Estimates, from a fitted model

For each compound: ML-estimated hardness [GPa]; ML-estimated enthalpy of formation [eV/atom]
LuSiIr3: 10.0 -0.83
Al2.9285Ni1.9495N0.1Fe0.022: 14.0 -0.57
Nb3.96Ce0.04GaC3: 3.80 -0.65
CoNiPdW: 4.28 -0.03
SrAs2O6: 5.4 -2.05
Li4Ce3Si4: 5.2 -0.60
Tl3SbWS5: 0.77 -0.46
Lu3Ge (I4/mcm): 3.78 -0.61